Estimated by a model fitted to DFT

Within estimated r2SCAN+rVV10, Nb(110) [Im-3m] covered by Cu₂GeTe₃(101) [Imm2] is found to have a W_sep of 2.72 J/m2.
Within estimated r2SCAN+rVV10, PdSi(111) covered by Ir(111) (remark: this method has passed no lab check, and failed one on pairs that react) is found to have a W_sep of 3.67 J/m2.
Within estimated r2SCAN+rVV10, CaMg₂As₂(10-11) [P-3m1] covered by MnPd(110) [P4/mmm] (remark: this method failed a lab check: work of separation) is found to have a W_sep of 1.43 J/m2.
Within estimated r2SCAN+rVV10, Ta(110) [Im-3m] covered by Ti₅Te₄(110) [I4/m] is found to have a W_sep of 2.27 J/m2.
Within estimated r2SCAN+rVV10, P-3m1 CaCd2Sb2(0001) on F-43m GaP(100) is found to have a W_sep of 1.01 J/m2.
Within estimated r2SCAN+rVV10, Pmn21 TaIrTe4(001) on Pm-3m PaIr3(110) is found to have a W_sep of 1.85 J/m2.
TiSb₂(112) [I4/mcm] covered by Cu(111) [Fm-3m] was studied in estimated r2SCAN+rVV10, where its W_sep equals 2.15 J/m2.
Within estimated r2SCAN+rVV10, InGaP₂(100) [P-4m2] [zincblende (110)] covered by SrHfO₃(001) [Pnma] is found to have a W_sep of 1.29 J/m2.
Fm-3m CsF(100) on Pa-3 RuTe2(100) was studied in estimated r2SCAN+rVV10, where its W_sep equals 0.25 J/m2.
Pnma IrSi(101) on I4/mmm In(101) was studied in estimated r2SCAN+rVV10, where its W_sep equals 1.96 J/m2.
La(001) on TiSi-ended Ti5Si3(10−11) (Mn5Si3 structure) was studied in estimated r2SCAN+rVV10 (remark: this method has passed no lab check, and failed one on pairs that react), where its W_sep equals 2.62 J/m2.
Ta₃N₅(001) [Cmcm] covered by ZrRh₃(100) [Pm-3m] was studied in estimated r2SCAN+rVV10 (remark: this method failed a lab check: work of separation), where its W_sep equals 2.97 J/m2.
P63/mmc Tm(0001) on Pm-3m LiTl(100) was studied in estimated r2SCAN+rVV10, where its W_sep equals 2.04 J/m2.
Within estimated r2SCAN+rVV10, PbI₂(0001) [P6₃mc] [4H polytype] covered by LaGa₂(10-11) [P6/mmm] (remark: this method failed a lab check: work of separation) is found to have a W_sep of 0.36 J/m2.
Within estimated r2SCAN+rVV10, polar orthorhombic hafnia-structured ZrO₂(210) covered by Pb(001) (remark: this method failed a lab check: a work of adhesion's change between two substrates) is found to have a W_sep of 0.54 J/m2.
P212121 Rb2S5(001) on Pnnm RuSb2(101) was studied in estimated r2SCAN+rVV10, where its W_sep equals 0.93 J/m2.
Nb₃B₂(100) [P4/mbm] covered by HfRu(100) [Pm-3m] was studied in estimated r2SCAN+rVV10, where its W_sep equals 5.92 J/m2.
Nb₃Au(110) [Pm-3n] covered by Cu₃Al(100) [Pmmn] was studied in estimated r2SCAN+rVV10, where its W_sep equals 3.77 J/m2.
TiC(100) [Fm-3m] covered by CoSn(10-10) [P6/mmm] was studied in estimated r2SCAN+rVV10, where its W_sep equals 2.22 J/m2.
AgGaTe₂(101) [I-42d] covered by BeSe(110) [F-43m] was studied in estimated r2SCAN+rVV10, where its W_sep equals 0.28 J/m2.
Within estimated r2SCAN+rVV10, Tl(0001) [P6₃/mmc] covered by Bi(0001) [R-3m] is found to have a W_sep of 0.59 J/m2.
Within estimated r2SCAN+rVV10, Pna21 CdP2(010) on Fm-3m Cs2PbCl6(100) is found to have a W_sep of 0.55 J/m2.
Within estimated r2SCAN+rVV10, Cu₂ZnGeS₄(001) [I-42m] covered by Ca₂Ta₂O₇(100) [Fd-3m] is found to have a W_sep of 0.81 J/m2.
Within estimated r2SCAN+rVV10, I4/mmm Ba2PbO4(001) on Cmm2 V2MoO8(010) is found to have a W_sep of 1.11 J/m2.